Surrogate-model predictions

Task: estimate the ML-predicted r²SCAN result for Re migration by the interstitial mechanism in HfZrO4 (Pc) (ordered ferroelectric, charge +3).
Answer: migration barrier 2.57 eV

Task: estimate the ML-HSE result for a complex of substitutional C on the O site and substitutional Na on the Hf site in monoclinic HfO2.
Answer: complex binding energy (positive means attraction) for (C_O–Na_Hf)³⁺ from C_O⁶⁺ + Na_Hf³⁻ 4.64 eV